Rough figures, taken from calculations and perturbed at random.

The approximate DFT-HSE06 value of the transition level above valence band (0/-1) for the Al_{La}-F_{O} associate in hexagonal lanthanum sesquioxide (remark: a level of Al_La–F_O(-1) may be missing) is 5.2 eV.
Q: What is the approximate DFT-r2SCAN valence band offset (Si0.5Ge0.5 less Si) for the Si0.5Ge0.5/Si(111) heterointerface (remark: the alloy is an ordered stand-in)? A: about 0.4 eV.
The approximate HSE06+SOC value of the segregation energy from the bulk for P for Si in plane 2 (site 1, with 2 Ge and 2 Si as neighbours) at a contact of amorphous Ti0.62(Si,Ge)0.38 on Si0.5Ge0.5, sample 2 is -1.10 eV.
For P_Si at the a-Ti0.50Si0.50/Si interface (wide sample 6, layer 1, site 5, nearest neighbors: 1 Ti, 4 Si), approximate HSE06 (VASP, unrelaxed) gives the segregation energy from the bulk as -0.31 eV.
With exchange and correlation described by approximate DFT-r2SCAN, the lowest energy found relative to the nearest pair (charge 0, 4.64 Å apart) for F on O's site next to N on O's site in bixbyite In2O3 (Ia-3) is 0.30 eV.
The approximate DFT-HSE06 data give the metastable transition level below conduction band (+1/0) for the As_{Ge}-Sb_{Ge} associate in germanium-I as 0.17 eV.
